Estimated by a model fitted to DFT

Crystal, Functional, Remark, Ideal work of separation (W_sep) [J/m2]
orthorhombic LaAsTe (001)/tetragonal Ga₂AsP (100) [zincblende (110)], ML-r2SCAN+rVV10, -, 0.64
orthorhombic Ni₃B (010)/hexagonal Ti (0001), ML-r2SCAN+rVV10, -, 5.81
hexagonal TaB₂ (101̄2)/cubic NbC (100), ML-r2SCAN+rVV10, -, 3.46
tetragonal Nb₄O₅ (100)/orthorhombic Ag₂SiO₃ (010), ML-r2SCAN+rVV10, this method failed a lab check: work of separation, 2.42
Cmcm CaAg(111) on Pm-3m SmRh(100), ML-r2SCAN+rVV10, -, 2.47
cubic YSb (100)/hexagonal LaGa₂ (0001), ML-r2SCAN+rVV10, -, 1.41
Pm-3m TlCl(100) on Cc Cu2GeS3(010), ML-r2SCAN+rVV10, -, 0.44
Pnnm Pd2B(110) on Pnnm FeSe2(010), ML-r2SCAN+rVV10, this method failed a lab check: work of separation, 1.35
cubic YSe (100)/orthorhombic VB (010), ML-r2SCAN+rVV10, -, 1.88
tetragonal FePd (101)/tetragonal HgCdTe₂ (100) [zincblende (110)], ML-r2SCAN+rVV10, this method failed a lab check: work of separation, 1.56
cubic Yb (110)/tetragonal BaTiO₃ (100), ML-r2SCAN+rVV10, this method failed a lab check: work of separation, 2.35
cubic LaPd₃ (100)/cubic YB₆ (111), ML-r2SCAN+rVV10, -, 2.61
P63/mmc PtSn(10-10) on I-42d ZnGeAs2(101), ML-r2SCAN+rVV10, this method failed a lab check: work of separation, 1.13
rhombohedral BaNiF₆ (112̄0)/tetragonal BAsO₄ (100), ML-r2SCAN+rVV10, -, 0.09
tetragonal TaP (101)/hexagonal Mo₂GaC (101̄0), ML-r2SCAN+rVV10, -, 2.54
P63/mmc Ta2AlC(0001) on I4/mmm La2BiO2(101), ML-r2SCAN+rVV10, -, 2.31
hexagonal Cd (101̄1)/orthorhombic PbZrO₃ (001), ML-r2SCAN+rVV10, this method failed a lab check: work of separation, 0.66
hexagonal Ho (0001)/rhombohedral KLuS₂ (101̄4), ML-r2SCAN+rVV10, this method failed a lab check: work of separation, 1.01
cubic YPt₂ (110)/cubic PdAs₂ (110), ML-r2SCAN+rVV10, -, 2.68
cubic YNi₂ (111)/orthorhombic CaBr₂ (110), ML-r2SCAN+rVV10, this method failed a lab check: work of separation, 0.95
hexagonal GaN (0001)B/rhombohedral Bi₂Se₃ (0001), ML-r2SCAN+rVV10, -, 0.57
cubic Au (111)/rhombohedral LaAlO₃ (011̄2), ML-r2SCAN+rVV10, this method failed a lab check: work of separation, 0.95
cubic NiAl (111)/orthorhombic RuB₂ (110), ML-r2SCAN+rVV10, -, 3.68
monoclinic TiO (201̄)/hexagonal LiPd (0001), ML-r2SCAN+rVV10, -, 2.95
P-3m1 BaMg2As2(10-11) on P-3m1 CaMg2N2(10-11), ML-r2SCAN+rVV10, -, 0.93
cubic Al (110)/cubic MgAl₂O₄ (100), ML-r2SCAN+rVV10, this method failed a lab check: work of separation, 1.9
Pm-3m ZrRh3(111) on Pm-3m ZrIr3(100), ML-r2SCAN+rVV10, -, 4.96
cubic SiGe (110)/cubic K₂O (110), ML-r2SCAN+rVV10, -, 1.49
tetragonal AgTaF₆ (001)/tetragonal Bi₂MgO₆ (100), ML-r2SCAN+rVV10, -, 0.8
Pm-3m TlCl(110) on P21/c Sr2B2O5(001), ML-r2SCAN+rVV10, -, 0.85
rhombohedral SmSI (0001)/cubic AlP (100), ML-r2SCAN+rVV10, -, 0.31
orthorhombic TaNi₃ (001)/tetragonal Ta₂Ni (110), ML-r2SCAN+rVV10, -, 5.52